Estimated by a model fitted to DFT

formula & method & remark & work of separation per unit area [J m⁻²] \\
\hline
tantalum diboride (0001) grown on holmium monosulfide (100) & ML-estimated r²SCAN+rVV10 & - & 2.44 \\
copper(100) grown on aluminum phosphate (0001) & ML-estimated r²SCAN+rVV10 & this method failed a lab check: work of separation & 1.23 \\
TlErS$_{2}$(0001) grown on lanthanum oxytelluride (101) & ML-estimated r²SCAN+rVV10 & - & 0.63 \\
zirconium silicate (100) grown on rubidium calcium fluoride (110) & ML-estimated r²SCAN+rVV10 & - & 1.64 \\